Provenance: each value below was estimated by a machine-learned model emulating the named method, and none was calculated or measured. Some random noise has been added.

Estimated segregation energy per atom (most stable interface position minus a position inside the semiconductor) for the Zr$_2$Si/Ge(001) interface with S on the Ge sublattice (remark: an idealized interface) (ML-estimated r2SCAN): about -3.0 eV.
Density functional theory with ML-estimated r2SCAN puts the interface segregation energy (lowest-energy interface site minus semiconductor bulk site) for one Hf atom in an interstitial position placed at the AuZn (relaxed from COD 1510322)-on-Ge(001) interface (remark: an idealized interface) at -2.42 eV.
For Ta on Ge's site next to interstitial Ru in diamond-cubic Ge (Fd-3m), we find the ML-estimated HSE06 binding energy of the complex for neutral defects (positive means attraction) to be 1.7 eV.
System: the YC$_2$/Si(110) heterointerface hosting the Pt_i defect (remark: an idealized interface); functional: ML-estimated r2SCAN; segregation energy (minimum dopant energy over interface sites minus its energy within the semiconductor): -2.74 eV.
ML-estimated r²SCAN+rVV10 relaxed separation work for NiAl(110) deposited over O at 5.6 atoms per nm² on Y-terminated YB$_2$(11$\bar{2}$1) (aluminium diboride structure) (remark: this method has passed no lab check, and failed one on pairs that react): about 0.8 J m⁻².
